A fitted model's guesses for possibly hypothetical materials (not first-principles results).

- interface of AgNbO3 with PbHfO3, coherently strained to (001)-oriented SrTiO3: an ML model of a dielectric-dependent hybrid + spin-orbit coupling (remark: this method failed a lab check) conduction band step from the first layer to the second layer 0.91 eV
- β-Al0.25In0.5Ga1.25O3/β-Al1.25In0.25Ga0.5O3 on β-In0.25Ga1.75O3(001): an ML model of a dielectric-dependent hybrid + spin-orbit coupling (remark: this method failed a lab check) conduction band step from the first layer to the second layer 0.75 eV
- interface of BaSnO3 with LaLu0.75Y0.25O3, coherently strained to (001)-oriented KNbO3: an ML model of a dielectric-dependent hybrid + spin-orbit coupling (remark: this method failed a lab check) conduction band step from the first layer to the second layer 3.95 eV
- interface of K0.5Na0.5TaO3 with Sr0.5Pb0.5Zr0.5Hf0.5O3, coherently strained to (001)-oriented BaSn0.25Ti0.75O3: an ML model of a dielectric-dependent hybrid + spin-orbit coupling (remark: this method failed a lab check) conduction band step from the first layer to the second layer 1.31 eV
- NaTaO3/CaSnO3 on NdScO3(001): an ML model of a dielectric-dependent hybrid + spin-orbit coupling (remark: this method failed a lab check) conduction band step from the first layer to the second layer 0.05 eV
- interface of CaSn0.25Ti0.75O3 with SrHf0.25Ti0.75O3, coherently strained to (001)-oriented KTaO3: an ML model of a dielectric-dependent hybrid + spin-orbit coupling (remark: this method failed a lab check) conduction band step from the first layer to the second layer -0.15 eV
- BaHf0.5Ti0.5O3/Y0.5Bi0.5ScO3 on Ba0.5Pb0.5Hf0.5Ti0.5O3(001): an ML model of a dielectric-dependent hybrid + spin-orbit coupling (remark: this method failed a lab check) conduction band step from the first layer to the second layer 0.81 eV
- β-Al0.75In0.25GaO3/β-Al0.5In0.5GaO3 on β-Ga2O3(−201): an ML model of a dielectric-dependent hybrid + spin-orbit coupling (remark: this method failed a lab check) conduction band step from the first layer to the second layer -0.42 eV
- interface of LaGaO3 with BaTiO3, coherently strained to (001)-oriented PbZr0.5Ge0.5O3: an ML model of a dielectric-dependent hybrid + spin-orbit coupling (remark: this method failed a lab check) conduction band step from the first layer to the second layer -2.05 eV
- β-Al1.25In0.25Ga0.5O3/β-Al1.5Ga0.5O3 on β-AlGaO3(010): an ML model of a dielectric-dependent hybrid + spin-orbit coupling (remark: this method failed a lab check) conduction band step from the first layer to the second layer 0.84 eV
- interface of KNbO3 with PbTiO3, coherently strained to (001)-oriented PbZr0.5Sn0.5O3: an ML model of a dielectric-dependent hybrid + spin-orbit coupling (remark: this method failed a lab check) conduction band step from the first layer to the second layer 0.32 eV
- β-Al0.75In0.25GaO3/β-Al1.25Ga0.75O3 on β-Ga2O3(−201): an ML model of a dielectric-dependent hybrid + spin-orbit coupling (remark: this method failed a lab check) conduction band step from the first layer to the second layer 0.49 eV
- interface of β-Ga2O3 with β-AlIn0.25Ga0.75O3, coherently strained to (010)-oriented β-Al0.75In0.25GaO3: an ML model of a dielectric-dependent hybrid + spin-orbit coupling (remark: this method failed a lab check) conduction band step from the first layer to the second layer 0.62 eV
- interface of β-AlGaO3 with β-In0.25Ga1.75O3, coherently strained to (010)-oriented β-Al1.25Ga0.75O3: an ML model of a dielectric-dependent hybrid + spin-orbit coupling (remark: this method failed a lab check) conduction band step from the first layer to the second layer -1.47 eV
- interface of β-Al1.25In0.5Ga0.25O3 with β-Ga2O3, coherently strained to (−201)-oriented β-Al0.25In0.25Ga1.5O3: an ML model of a dielectric-dependent hybrid + spin-orbit coupling (remark: this method failed a lab check) conduction band step from the first layer to the second layer -0.69 eV
- interface of Ca0.5Pb0.5HfO3 with Ba0.5Pb0.5HfO3, coherently strained to (001)-oriented BiAl0.25Sc0.75O3: an ML model of a dielectric-dependent hybrid + spin-orbit coupling (remark: this method failed a lab check) conduction band step from the first layer to the second layer -0.95 eV
- interface of KNbO3 with LaSc0.5Lu0.5O3, coherently strained to (001)-oriented LSAT: an ML model of a dielectric-dependent hybrid + spin-orbit coupling (remark: this method failed a lab check) conduction band step from the first layer to the second layer 3.76 eV
- interface of NaTaO3 with LaScO3, coherently strained to (001)-oriented PbSnO3: an ML model of a dielectric-dependent hybrid + spin-orbit coupling (remark: this method failed a lab check) conduction band step from the first layer to the second layer 2.15 eV
- interface of BaZr0.25Ti0.75O3 with YSc0.5Lu0.5O3, coherently strained to (001)-oriented BiYO3: an ML model of a dielectric-dependent hybrid + spin-orbit coupling (remark: this method failed a lab check) conduction band step from the first layer to the second layer 3.20 eV
- interface of SrSnO3 with LaGa0.25Sc0.75O3, coherently strained to (001)-oriented Ba0.5Sr0.5Sn0.25Ge0.75O3: an ML model of a dielectric-dependent hybrid + spin-orbit coupling (remark: this method failed a lab check) conduction band step from the first layer to the second layer 2.47 eV
- PbZrO3/BiGa0.5Lu0.5O3 on PbZrO3(001): an ML model of a dielectric-dependent hybrid + spin-orbit coupling (remark: this method failed a lab check) conduction band step from the first layer to the second layer -0.11 eV
- interface of KTa0.25Sb0.75O3 with CaZrO3, coherently strained to (001)-oriented SrTiO3: an ML model of a dielectric-dependent hybrid + spin-orbit coupling (remark: this method failed a lab check) conduction band step from the first layer to the second layer 3.20 eV
- interface of SrSnO3 with NaSbO3, coherently strained to (001)-oriented SrSn0.75Ti0.25O3: an ML model of a dielectric-dependent hybrid + spin-orbit coupling (remark: this method failed a lab check) conduction band step from the first layer to the second layer -1.57 eV
- β-In0.25Ga1.75O3/β-Al1.25Ga0.75O3 on β-Ga2O3(001): an ML model of a dielectric-dependent hybrid + spin-orbit coupling (remark: this method failed a lab check) conduction band step from the first layer to the second layer 1.25 eV
- interface of PbHf0.75Sn0.25O3 with K0.5Ag0.5TaO3, coherently strained to (001)-oriented PbTiO3: an ML model of a dielectric-dependent hybrid + spin-orbit coupling (remark: this method failed a lab check) conduction band step from the first layer to the second layer -0.24 eV
- interface of β-In0.25Ga1.75O3 with β-Al1.5In0.5O3, coherently strained to (−201)-oriented β-Al0.75Ga1.25O3: an ML model of a dielectric-dependent hybrid + spin-orbit coupling (remark: this method failed a lab check) conduction band step from the first layer to the second layer 1.03 eV
- BiAl0.75Sc0.25O3/Sr0.5Pb0.5Hf0.5Ti0.5O3 on PbHfO3(001): an ML model of a dielectric-dependent hybrid + spin-orbit coupling (remark: this method failed a lab check) conduction band step from the first layer to the second layer 0.70 eV
- interface of KTa0.75Nb0.25O3 with BaTi0.5Ge0.5O3, coherently strained to (001)-oriented NdGaO3: an ML model of a dielectric-dependent hybrid + spin-orbit coupling (remark: this method failed a lab check) conduction band step from the first layer to the second layer 1.23 eV
- interface of LaScO3 with BiGa0.75In0.25O3, coherently strained to (001)-oriented LaSc0.5In0.5O3: an ML model of a dielectric-dependent hybrid + spin-orbit coupling (remark: this method failed a lab check) conduction band step from the first layer to the second layer -2.10 eV
- interface of β-Al0.5In0.5GaO3 with β-Ga2O3, coherently strained to (010)-oriented β-Al1.5Ga0.5O3: an ML model of a dielectric-dependent hybrid + spin-orbit coupling (remark: this method failed a lab check) conduction band step from the first layer to the second layer 0.22 eV
- interface of CaHf0.5Ti0.5O3 with AgTaO3, coherently strained to (001)-oriented La0.5Y0.5ScO3: an ML model of a dielectric-dependent hybrid + spin-orbit coupling (remark: this method failed a lab check) conduction band step from the first layer to the second layer -0.76 eV
- interface of SrSnO3 with LaAl0.25Lu0.75O3, coherently strained to (001)-oriented SrTiO3: an ML model of a dielectric-dependent hybrid + spin-orbit coupling (remark: this method failed a lab check) conduction band step from the first layer to the second layer 2.99 eV